Estimates, from a fitted model

For each compound: ML-estimated bandgap [eV]; ML-estimated modulus of rigidity [GPa]; ML-estimated mean atomic volume [Å³]
GaLi₅S₄: 3.92, 25.2, 17.03
Li2PdN2: 1.17, 57, 9.98
PdCs₅I₆Cl₃: 1.24, 4.79, 43.3
KAg₃O₀.₀₄S₁.₉₆: 1.33, 13.6, 22.3
K2CdAg4S4: 1.86, 17.1, 23.0
SbSeFe: 0.26, 86, 18.14
In₀.₈Sc₀.₂Se: 1.02, 19.5, 26.2
Zn₀.₉₈Cu₀.₀₂O: 3.22, 43.5, 11.99